{"formula": "K2CaSi", "sg": "Cmcm", "xc": "ML-r2SCAN meta-GGA", "mean electron effective mass [m_e]": 0.32}
{"formula": "K6V2Ag2S4O21", "sg": "P-3m1", "xc": "ML-r2SCAN meta-GGA", "mean electron effective mass [m_e]": 11.7}
{"formula": "In6Te4Se2S3", "sg": "P63", "xc": "ML-r²SCAN+rVV10", "mean electron effective mass [m_e]": 0.258}
{"formula": "LiTaSiO5", "sg": "P21/c", "xc": "ML-r2SCAN meta-GGA", "mean electron effective mass [m_e]": 1.71}
{"formula": "CaAg2Te2", "sg": "P-1", "xc": "ML-r2SCAN meta-GGA", "mean electron effective mass [m_e]": 0.198}
{"formula": "Cs2RbYH6", "sg": "Fm-3m", "xc": "ML-r2SCAN meta-GGA", "mean electron effective mass [m_e]": 0.62}
{"formula": "C4H10NO5P", "sg": "I212121", "xc": "ML-r²SCAN+rVV10", "mean electron effective mass [m_e]": 4.8}
{"formula": "Ca2Ti2Se3O3", "sg": "R-3c", "xc": "ML-r2SCAN meta-GGA", "mean electron effective mass [m_e]": 1.02}